Learned estimates of DFT results for real and hypothetical materials (not first-principles results):

With ML-r²SCAN, we obtain for Ta2Se on a Si(100) substrate, with B segregation an areal energy density of the interface of 0.63 J/m2. Calculations on ErSb on GaN(0001) with ML-r²SCAN yield an areal energy density of the interface of 0.54 J/m2. Calculations on V on a CdSe(0001) substrate with ML-r²SCAN yield an areal energy density of the interface of 0.01 J/m2. With ML-r²SCAN, we obtain for VCoSi on a SiGe(100) substrate an areal energy density of the interface of 1.69 J/m2. With ML-r²SCAN, we obtain for Zr2Ga on a Ge(110) substrate an areal energy density of the interface of -0.20 J/m2. With ML-r²SCAN, we obtain for Zr2Rh on a Si(111) substrate, with Zn segregation an areal energy density of the interface of -0.39 J/m2. With ML-r²SCAN, we obtain for TiN on a Ga2AsSb(110) substrate an areal energy density of the interface of 1.80 J/m2. Calculations on PdCoO2 on an AlP(110) substrate with ML-r²SCAN yield an areal energy density of the interface of -3.22 J/m2. Calculations on Ni4B3 on a CdSe(10-10) substrate with ML-r²SCAN yield an areal energy density of the interface of 1.40 J/m2. Calculations on ZrRu on an AlN(0001) substrate with ML-r²SCAN yield an areal energy density of the interface of 2.39 J/m2. Calculations on Ni3Si on a diamond(111) substrate with ML-r²SCAN yield an areal energy density of the interface of 3.41 J/m2. With ML-r²SCAN, we obtain for YCu5 on a diamond(111) substrate an areal energy density of the interface of 2.95 J/m2. Calculations on Hf4CuSi4 on an O-terminated diamond(110) substrate with ML-r²SCAN yield an areal energy density of the interface of -3.11 J/m2. With ML-r²SCAN, we obtain for ScAu on a BAs(110) substrate an areal energy density of the interface of 0.09 J/m2. Calculations on V2AlC on a Cd2SeTe(001) substrate with ML-r²SCAN yield an areal energy density of the interface of 0.40 J/m2. Calculations on ZrNi2Ga on a ZnO(0001) substrate with ML-r²SCAN yield an areal energy density of the interface of -2.09 J/m2.